A fitted model's guesses for real and hypothetical materials (not calculations).

C$_{15}$H$_{17}$B$_3$O$_3$Se [#2] by ML-r2SCAN+rVV10 shifted to the HSE06 gap → refractive index at 589 nm 1.84
BaPO$_3$F [#14] by ML-r2SCAN+rVV10 shifted to the HSE06 gap → refractive index at 589 nm 1.62
MoSc$_2$Gd$_2$CsS$_8$ [#160] by ML-r2SCAN shifted to the HSE06 gap → refractive index at 589 nm 2.68
PdCoY$_2$O$_6$ [#14] by ML-r2SCAN+U shifted to the HSE06 gap → refractive index at 589 nm 2.90
CsMg6Al5Te14 [P1] by ML-r2SCAN shifted to the HSE06 gap → refractive index at 589 nm 2.57
CeBaSb$_2$ [#166] by ML-r2SCAN shifted to the HSE06 gap with spin–orbit coupling → refractive index at 589 nm 2.85
Rb2ReTe3 [P-1] by ML-r2SCAN+rVV10 shifted to the HSE06 gap → refractive index at 589 nm 2.92
Sr$_4$SeS$_3$ [#12] by an ML model of an independent-particle absorption spectrum (r2SCAN+D4, shifted to HSE06's gap) → refractive index at 589 nm 2.18